| Compound | Space group | Theory | Elastic modulus [GPa] |
|---|---|---|---|
| Be3CaTe4 | Cmmm | ML-r2SCAN+rVV10 | 65 |
| ScLi8GeNO7 | Pmc21 | ML-r2SCAN meta-GGA | 136 |
| intermetallic Y3Pd6Sn5 | Immm | ML-r2SCAN meta-GGA | 105 |
| Ta3Ga9Ru11Rh | C2/c | ML-r2SCAN meta-GGA | 293 |
| KAl3Se2O14H6 | R-3m | ML-r2SCAN meta-GGA | 102 |
| intermetallic CoIn3Zn4 | R-3m | ML-r2SCAN meta-GGA | 64 |
| Hf3Ni2Ir | P4/mmm | ML-r2SCAN meta-GGA | 130 |
| Gd3At2Se3Br5 | Amm2 | ML-r2SCAN+rVV10 | 32.2 |